Machine-learning estimates, not calculations

| crystal | method | remark | work of separation (WoS) [J m⁻²] |
|---|---|---|---|
| Sr (001) bonded to LaB₆ (111) (calcium hexaboride structure) | ML-predicted r2SCAN+rVV10 | this method has passed no lab check, and failed one on pairs that react | 1.28 |